These calculated values have been blurred a little, so none is exact

Compound; Space group; System; Method; Binding energy (positive if they attract) (between neutral defects) [eV]
hafnia; Pca21; H–C complex (H_i–C_O); approximate HSE06 hybrid DFT; 3.8